These calculated values have been blurred a little, so none is exact

Q: What does approximate HSE06 give for a S_C substitution beside beryllium replacing a silicon atom in 4H-SiC?
A: The equilibrium binding energy at the valence band's top is 1.8 eV.

Q: What does approximate HSE06 give for the nearest-neighbour pair of C occupying one O site and interstitial H in monoclinic HfO2?
A: The fixed-charge binding energy for C_O(-2) + H_i(+1) → C_O–H_i(-1) is 1.67 eV.

Task: estimate the approximate HSE06 result for a nearest-neighbor pair of an extra, interstitial H atom and S on the N site in alpha-GaN.
Answer: ε(+2/0) above the valence band maximum 2.35 eV

Task: estimate the approximate HSE06 result for a complex of boron replacing a silicon atom and phosphorus replacing a silicon atom in β-Si3N4.
Answer: 0/-2 level below the conduction band minimum 0.87 eV